Neural-network predictions for known or invented materials (not first-principles results)

Calculations on a Gd_Hg center in tetragonal ordered Mg0.25Hg0.25Cd0.5Se (space group I-42m) with ML-r2SCAN+rVV10 with HSE06 band edges (remark: further charges may be stable; 4f levels left out) yield a (+1/0) CTL above the VBM of 1.60 eV.

With ML-r2SCAN+rVV10, we obtain for Zn2GaTe3I (space group P21) a G of 17.1 GPa.